Q: What does ML-r2SCAN+rVV10 give for CuZn(110) bonded to B-terminated ZrB2(0001) (remark: this method failed a lab check)?
A: The work of separation is 3.77 J/m2.

Q: What does ML-r2SCAN+rVV10 give for Sn(100) bonded to Y2SiO5(−111) (remark: this method failed a lab check)?
A: The work of separation is 0.66 J/m2.

Task: estimate the ML-r2SCAN+rVV10 result for Rh(001) bonded to C-terminated W2C(110) (remark: this method failed a lab check).
Answer: work of separation 4.30 J/m2

Q: What does ML-r2SCAN+rVV10 give for Ti(0001) bonded to HfN(001) (remark: this method failed a lab check)?
A: The work of separation is 3.49 J/m2.

Q: What does ML-r2SCAN+rVV10 give for Ni(001) on NbC(001) (rock salt structure) (remark: this method failed a lab check)?
A: The work of separation is 3.45 J/m2.

Task: estimate the ML-r2SCAN+rVV10 result for Sn(100) on Li2O(111) (antifluorite structure) (remark: this method failed a lab check).
Answer: work of separation 0.39 J/m2

Q: What does ML-r2SCAN+rVV10 give for Pt3Sn(111) on LiYF4(101) (scheelite structure) (remark: this method failed a lab check)?
A: The work of separation is 0.46 J/m2.

Task: estimate the ML-r2SCAN+rVV10 result for CuPd(110) on MgF2(110) (rutile structure) (remark: this method failed a lab check).
Answer: work of separation 0.60 J/m2

Q: What does ML-r2SCAN+rVV10 give for Ir(111) bonded to SrSnO3(001) (remark: this method failed a lab check)?
A: The work of separation is 1.86 J/m2.

Task: estimate the ML-r2SCAN+rVV10 result for Ga(010) bonded to Si-terminated CoSi(111) (remark: this method failed a lab check).
Answer: work of separation 2.54 J/m2

Q: What does ML-r2SCAN+rVV10 give for V(110) on RuSi(110) (caesium chloride structure) (remark: this method failed a lab check)?
A: The work of separation is 4.85 J/m2.

Q: What does ML-r2SCAN+rVV10 give for AgMg(110) bonded to IrO2(110) (remark: this method failed a lab check)?
A: The work of separation is 3.05 J/m2.

Q: What does ML-r2SCAN+rVV10 give for Sc(0001) bonded to Al-terminated Ti2AlC(0001) (remark: this method failed a lab check)?
A: The work of separation is 2.98 J/m2.

Task: estimate the ML-r2SCAN+rVV10 result for Ba(110) bonded to WSi2(001) (remark: this method failed a lab check).
Answer: work of separation 2.16 J/m2

Task: estimate the ML-r2SCAN+rVV10 result for Co(0001) bonded to TaSi2(10−11) (remark: this method failed a lab check).
Answer: work of separation 3.93 J/m2

Task: estimate the ML-r2SCAN+rVV10 result for Ga(010) bonded to Ca-terminated CaSnO3(010) (remark: this method failed a lab check).
Answer: work of separation 0.93 J/m2